NiGaZr₂ (space group #123) / ML-r2SCAN meta-GGA / bulk modulus under hydrostatic loading: 128 GPa
CoMn₃Lu₄P₈ (space group #129) / ML-r2SCAN meta-GGA / bulk modulus under hydrostatic loading: 96 GPa
Sc₆TiSi₄P₆Ru₆ (space group #139) / ML-r2SCAN meta-GGA / bulk modulus under hydrostatic loading: 161 GPa
Ir₂NiY₄ (space group #166) / ML-r2SCAN meta-GGA / bulk modulus under hydrostatic loading: 100 GPa